Rough figures, taken from calculations and perturbed at random

With approximate HSE06, we obtain for a complex of substitutional N on the O site and Al at a site normally held by Hf at nearest-neighbour separation in polar orthorhombic HfO2 a fixed-charge binding energy for Al_Hf(-1) + N_O(0) → Al_Hf–N_O(-1) of 0.4 eV.